Surrogate-model predictions

Calculations on Na_Hf-Na_Hf in HfO2 in Pca2_1, No. 29 with surrogate HSE (remark: shallow levels aren't counted) yield a trap level Et − Ev (-/0) of 1.01 eV.